Estimates from a network trained on simulations for materials that may not exist

We ran ML-r2SCAN on the (110) surface of SrPd4In2 (P42/mnm) and found that its work function is 3.61 eV.

When the (105) surface plane of Ac2SnS (I41/amd) is calculated with ML-r2SCAN, the work function is 2.98 eV.